Neither calculated nor measured, every value below is a machine-learned model's estimate of what the named method would find. Some random noise has been added.

Next is a rhenium-for-silicon substitution complexed with an interstitial scandium atom (Re_{Si}–Sc_{i}) in zinc-blende SiGe (ordered alloy structure), where ML-DFT-HSE06 puts the binding energy (positive if they attract) (between neutral defects) at 2.1 eV.
Using ML-DFT-HSE06, we find that the association energy (neutral pair from neutral constituents, energy cost of separating the pair) for the Zn–Se complex (Zn<sub>i</sub>–Se<sub>N</sub>) in wurtzite GaN is about 0.2 eV.
The ML-DFT-r2SCAN prediction for the interface segregation energy (referenced to the dopant inside the semiconductor, negative if the best interface site attracts it) of Mg substituting for Si in the interfacial region of Be5Au/silicon(100) (remark: an idealized interface) is -2.66 eV.
As for C on a host lattice site at the junction of amorphous Ho0.7Si0.3O1.41N0.16 and germanium(100) (remark: an idealized interface; a learned potential made the glass), the energy of segregation (dopant at the optimal interface site minus dopant in the semiconductor) with ML-DFT-r2SCAN comes out at about -1.3 eV.
The segregation energy per dopant atom obtained with ML-DFT-r2SCAN for an interface between vanadium nitride (rock salt) and silicon(110) containing the Pd interstitial (remark: an idealized interface) is about -0.5 eV.
In ML-DFT-HSE06, the total binding energy (energy released on assembling the neutral cluster from isolated neutral defects) associated with a cluster of two Be and two Zn substituted next to a vacancy in Si-I is 6.5 eV.
For a Fe substitutional on Ti next to a Bi substitutional on O (Fe_Ti–Bi_O) in tetragonal O₃SrTi (I4/mcm, no. 140), the ML-DFT-HSE06 pair binding energy (energy released on pairing) for neutral defects is about 2.0 eV.
The work of separation after relaxation for the platinum(111)/iridium oxide (110) (rutile structure) boundary decorated with 5.0e14 atoms/cm² of F (remark: not checked against measurements), according to ML-DFT-r2SCAN, is 0.8 J m⁻².
The pairing energy for neutral pair from neutral constituents (isolated defects minus complex) for La on Ge's site next to Si on O's site in alpha-quartz GeO2 (P3121), according to ML-DFT-HSE06, is 2.09 eV.
Entry for the (Se$_{\mathrm{Ge}}$ + Ru$_{\mathrm{Ge}}$) complex in zinc-blende SiGe (modeled as an ordered alloy): ML-DFT-HSE06 association energy (positive means attraction) for neutral defects = about 1.3 eV.
If you need the solute segregation energy (energy with the dopant at its preferred interface site less that with it in the semiconductor) for substitutional Al on the Ge site at the buried interface of cobalt disilicide-covered germanium(110) (remark: an idealized interface), ML-DFT-r2SCAN gives -1.1 eV.
We report the ML-DFT-HSE06 binding energy (positive if they attract) (between neutral defects) for an interstitial B atom neighboring an interstitial W atom in zinc-blende Si0.5Ge0.5 (F-43m, ordered alloy structure) as about 1.6 eV.
When a vacancy–W defect pair (V_Se–Wᵢ) in 2H-WSe₂ is treated with ML-DFT-HSE06, the binding energy Eb for neutral pair from neutral constituents (energy cost of separating the pair) is about 3.0 eV.
The ML-DFT-HSE06 result for the attachment energy (one extra neutral interstitial joining a neutral cluster, positive if bound) of the defect in diamond cubic Si made by adding one Pd atom in an interstitial position to the Se2V complex is 2.9 eV.
If ML-DFT-HSE06 is used for the Sc(Ge)-Co(i) associate in zinc-blende SiGe (an ordered alloy), the resulting pair binding energy for neutral pair from neutral constituents (> 0 is attractive) is 2.14 eV.
For the interface between tungsten(110) and niobium pentoxide (111) (B-type pentoxide structure) containing 0.57 ML of F (remark: this method failed a lab check: a work of adhesion's change between two substrates), the film-substrate work of separation (including relaxation, with the impurity remaining on the surface where it is more stable) expected from ML-r2SCAN+rVV10 is about 0.9 J m⁻².
In this work, the relaxed work of separation for titanium aluminide (101) on Hf-terminated strontium hafnate (101) (orthorhombic perovskite structure) with 5.3e14 F atoms per square centimetre trapped beneath the film (remark: this method failed a lab check: a work of adhesion's change between two substrates) at the ML-r2SCAN+rVV10 level is about 0.72 J m⁻².
